Estimated by a model fitted to DFT

Crystal & Symmetry & Case & Method & Remark & -1/-2 thermodynamic level below the CBM [eV] \\
\hline
monoclinic HfO2 & P21/c & nearest-neighbor pair of a Cu interstitial and W at a Hf site & estimated HSE06 & shallow levels aren't counted & 0.67 \\